Machine-learning estimates, not calculations

formula	theory	interface separation energy [J/m²]
Fd-3m Ge(111) on P63mc PbI2(0001)	estimated r2SCAN+rVV10	0.3